Output of a DFT surrogate for real and hypothetical materials

When barium titanate (210) [P4mm] with a zirconia (100) [Pca2₁] overlayer is calculated with ML-r2SCAN+rVV10 (remark: this method failed a lab check), the work per unit area to separate the interface into two free surfaces is 2.0 J/m2.
We ran ML-r2SCAN+rVV10 on aluminum nitride (112̄0) [P6₃mc] with a tungsten carbide (112̄0) [P6̄m2] overlayer (remark: this method failed a lab check) and found that its work per unit area to separate the interface into two free surfaces is 2.6 J/m2.
When Co₂FeAl (110) [Fm3̄m] with a platinum (111) [Fm3̄m] overlayer is calculated with ML-r2SCAN+rVV10 (remark: this method failed a lab check), the work per unit area to separate the interface into two free surfaces is 5.0 J/m2.
When bismuth vanadate (010) [Pbcn] with an yttrium fluoride (010) [Pnma] overlayer is calculated with ML-r2SCAN+rVV10 (remark: this method failed a lab check), the work per unit area to separate the interface into two free surfaces is 0.7 J/m2.
When niobium diarsenide (101̄) [C2/m] with a calcium metaantimonate (112̄0) [P3̄1m] overlayer is calculated with ML-r2SCAN+rVV10 (remark: this method failed a lab check), the work per unit area to separate the interface into two free surfaces is 1.2 J/m2.
When potassium hydride (100) [Fm3̄m] with a niobium arsenide (101) [I4₁md] overlayer is calculated with ML-r2SCAN+rVV10 (remark: this method failed a lab check), the work per unit area to separate the interface into two free surfaces is 0.8 J/m2.
We ran ML-r2SCAN+rVV10 on Nb₃Si₂ (110) [P4/mbm] with a Co₂FeAl (110) [Fm3̄m] overlayer (remark: this method failed a lab check) and found that its work per unit area to separate the interface into two free surfaces is 4.4 J/m2.
We ran ML-r2SCAN+rVV10 on Pnma AlO2H(100) on Fm-3m Cu(100), fit 3 (remark: this method failed a lab check) and found that its work per unit area to separate the interface into two free surfaces is 0.7 J/m2.
We ran ML-r2SCAN+rVV10 on F-43m BeSe(100) on R-3m RbTmO2(0001) (remark: this method failed a lab check) and found that its work per unit area to separate the interface into two free surfaces is 0.2 J/m2.
We ran ML-r2SCAN+rVV10 on HfIr₃ (111) [Pm3̄m] with a strontium fluoride (111) [Fm3̄m] overlayer (remark: this method failed a lab check) and found that its work per unit area to separate the interface into two free surfaces is 1.1 J/m2.
When cesium oxide (101̄4) [R3̄m] with a titanium (0001) [P6₃/mmc] overlayer is calculated with ML-r2SCAN+rVV10 (remark: this method failed a lab check), the work per unit area to separate the interface into two free surfaces is 1.7 J/m2.
We ran ML-r2SCAN+rVV10 on MgAl₂C₂ (0001) [P3̄m1] with a dirhodium phosphide (100) [Fm3̄m] overlayer (remark: this method failed a lab check) and found that its work per unit area to separate the interface into two free surfaces is 2.9 J/m2.
When F-43m CdS(110) on Fm-3m BaO(100) is calculated with ML-r2SCAN+rVV10 (remark: this method failed a lab check), the work per unit area to separate the interface into two free surfaces is 0.6 J/m2.
When barium trisulfide (101) [P4̄2₁m] with a titanium (0001) [P6₃/mmc] overlayer is calculated with ML-r2SCAN+rVV10 (remark: this method failed a lab check), the work per unit area to separate the interface into two free surfaces is 4.4 J/m2.
We ran ML-r2SCAN+rVV10 on P4mm BaTiO3(100) on I4/mmm Sr4As2O(001) (remark: this method failed a lab check) and found that its work per unit area to separate the interface into two free surfaces is 1.4 J/m2.
We ran ML-r2SCAN+rVV10 on P-3m1 Hf2N2S(01-11) on Pnma Cr3C2(001) (remark: this method failed a lab check) and found that its work per unit area to separate the interface into two free surfaces is 2.7 J/m2.
When silicon (110) [Fd3̄m] with an Ag₂BaSnS₄ (010) [I222] overlayer, coincidence cell 2 is calculated with ML-r2SCAN+rVV10 (remark: this method failed a lab check), the work per unit area to separate the interface into two free surfaces is 1.4 J/m2.
When molybdenum diselenide (0001) [P6₃/mmc] with a tantalum dioxide (100) [P4₂/mnm] overlayer is calculated with ML-r2SCAN+rVV10 (remark: this method failed a lab check), the work per unit area to separate the interface into two free surfaces is 0.3 J/m2.
We ran ML-r2SCAN+rVV10 on nickel antimonide (101̄0) [P6₃/mmc] with a Co₂MnSi (110) [Fm3̄m] overlayer (remark: this method failed a lab check) and found that its work per unit area to separate the interface into two free surfaces is 2.2 J/m2.
When terbium (0001) [P6₃/mmc] with a lanthanum tristannide (100) [Pm3̄m] overlayer, coincidence cell 3 is calculated with ML-r2SCAN+rVV10 (remark: this method failed a lab check), the work per unit area to separate the interface into two free surfaces is 2.5 J/m2.
When gallium arsenide (111)B [F4̄3m] with a potassium nitrate (112̄0) [R3m] overlayer, coincidence cell 2 is calculated with ML-r2SCAN+rVV10 (remark: this method failed a lab check), the work per unit area to separate the interface into two free surfaces is 0.4 J/m2.
When P6/mmm SrAg5(0001) on P6/mmm YSi2(11-20) is calculated with ML-r2SCAN+rVV10 (remark: this method failed a lab check), the work per unit area to separate the interface into two free surfaces is 1.6 J/m2.
We ran ML-r2SCAN+rVV10 on germanium (110) [Fd3̄m] with a LiGa (111) [Fd3̄m] overlayer (remark: this method failed a lab check) and found that its work per unit area to separate the interface into two free surfaces is 1.4 J/m2.
When zinc oxide (112̄0) [P6₃mc] with a HfRu (110) [Pm3̄m] overlayer is calculated with ML-r2SCAN+rVV10 (remark: this method failed a lab check), the work per unit area to separate the interface into two free surfaces is 2.8 J/m2.
We ran ML-r2SCAN+rVV10 on Fm-3m YH2(111) on Fd-3m PrMg2(110) (remark: this method failed a lab check) and found that its work per unit area to separate the interface into two free surfaces is 1.3 J/m2.
We ran ML-r2SCAN+rVV10 on cesium hexachloroplatinate (110) [Fm3̄m] with a lithium triborate (100) [Pna2₁] overlayer (remark: this method failed a lab check) and found that its work per unit area to separate the interface into two free surfaces is 0.3 J/m2.
We ran ML-r2SCAN+rVV10 on R-3m Bi(01-12) on Ia-3 Lu2O3(110) (remark: this method failed a lab check) and found that its work per unit area to separate the interface into two free surfaces is 0.5 J/m2.
We ran ML-r2SCAN+rVV10 on P63/mcm Ti5Si3(10-10) on I-4 ZnAl2Se4(100) (remark: this method failed a lab check) and found that its work per unit area to separate the interface into two free surfaces is 2.0 J/m2.
We ran ML-r2SCAN+rVV10 on F-43m GaSb(111)A on Fd-3m Ge(111) (remark: this method failed a lab check) and found that its work per unit area to separate the interface into two free surfaces is 1.5 J/m2.
We ran ML-r2SCAN+rVV10 on Pm-3m CoGa(110) on P63/mmc CuAlO2(10-10) (remark: this method failed a lab check) and found that its work per unit area to separate the interface into two free surfaces is 1.0 J/m2.
We ran ML-r2SCAN+rVV10 on Fm-3m LiF(100) on I41/amd ZrSiO4(110) (remark: this method failed a lab check) and found that its work per unit area to separate the interface into two free surfaces is 0.6 J/m2.
When CoPt (001) [P4/mmm] with a zinc oxide (0001)B [P6₃mc] overlayer is calculated with ML-r2SCAN+rVV10 (remark: this method failed a lab check), the work per unit area to separate the interface into two free surfaces is 2.9 J/m2.